Calculated results with some random noise added

Within approximate HSE06, N on O's site next to Sc on Hf's site in polar orthorhombic HfO2 is found to have a distance of the +2/+1 level below the conduction band of 4.37 eV.